Estimates, from a fitted model

# ML-estimated elastic stiffness constant C11 [GPa]; ML-estimated thermal conductivity [W/(m K)]; ML-estimated highest phonon frequency [meV]; ML-estimated mean atomic volume [Å³]; ML-estimated melting temperature T_m [K]
Mg0.0094Fe0.9306O: 236, 5.9, 50.0, 10.05, 1614
Ag3SBr0.77I0.23: 61, 0.240, 35.7, 22.4, 889
Ca0.05Ba0.95O: 123, 1.47, 28.8, 21.0, 2104
Ca0.081La0.1755Mn0.069Al1.9Fe2.7495Si3O12: 306, 4.31, 126, 9.74, 1740
BaFe2Ni2O: 136, 9.1, 48.7, 15.97, 1349
Ge0.4Sn0.6O2: 304, 38.9, 104, 10.86, 1795
CuGaF5: 95, 3.26, 84.3, 11.74, 1031
GeS8Te3: 35.9, 1.22, 52.6, 26.6, 608